Rough figures, taken from calculations and perturbed at random.

Applied to the P-Sc pair (P_Si–Sc_Si) in 4H-CSi (P63mc, #186), approximate DFT (r2SCAN) gives the binding energy (positive if they attract) (P_Si(+1) + Sc_Si(-1) → P_Si–Sc_Si(0)) as 0.44 eV.
Approximate hybrid DFT (HSE06) | the As-H pair (As_Si–H_i) in zinc-blende Si0.5Ge0.5 (an ordered alloy) (remark: As_Si–H_i(0) can rearrange into a lower defect; As_Si–H_i can rearrange into a lower defect) | binding energy (positive if they attract) (As_Si(+1) + H_i(-1) → As_Si–H_i(0)) | about 0.12 eV
Modelling the Al-vacancy pair (Al_Ti–V_O) in tetragonal O3SrTi (remark: sensitive to the host's soft mode; the perfect host can distort, which the reference lacks) with approximate hybrid DFT (HSE06), one finds that the binding energy (positive if they attract) (Fermi level at mid-gap) is about 0.05 eV.
System: Ca on Al's site next to Ga on Al's site in alpha-Al2O3 (R-3c); functional: approximate hybrid DFT (HSE06); binding energy (positive if they attract) (Ca_Al(+1) + Ga_Al(0) → Ca_Al–Ga_Al(+1)): 0.3 eV.
In approximate PBE0, the binding energy (positive if they attract) (Ca_Hf(-2) + N_O(+2) → Ca_Hf–N_O(0)) associated with the Ca-N pair (Ca_Hf–N_O) in baddeleyite-type HfO2 is 1.2 eV.
The approximate PBE0 binding energy (positive if they attract) (B_Si(-1) + v_N(-1) → B_Si–v_N(-2)) for the B-vacancy pair (B_Si–V_N) in N2OSi2 (Cmc21, #36) (remark: B_Si–v_N can rearrange into a lower defect; v_N can rearrange into a lower defect) is -1.08 eV.
This section concerns an As-vacancy complex (As_Si–V_Si) in Si (remark: the host may rearrange around v_Si(-2)), whose binding energy (positive if they attract) (As_Si(+1) + v_Si(-2) → As_Si–v_Si(-1)) in approximate hybrid DFT (HSE06) is about 1.5 eV.
If approximate PBE0 is used for the Be-vacancy pair (Be_B–V_B) in h-BN (remark: Be_B–v_B can rearrange into a lower defect; v_B can rearrange into a lower defect), the resulting binding energy (positive if they attract) (Be_B(-1) + v_B(-1) → Be_B–v_B(-2)) is about -0.38 eV.
We report the approximate hybrid DFT (HSE06) binding energy (positive if they attract) (Fermi level at the valence band's top) for B on C's site next to B on C's site in 4H-SiC (P63mc) as about 0.82 eV.
Approximate DFT (r2SCAN) predicts the binding energy (positive if they attract) (Ag_Zn(-1) + F_O(+1) → Ag_Zn–F_O(0)) for the Ag-F pair (Ag_Zn–F_O) in OZn to be about 0.9 eV.
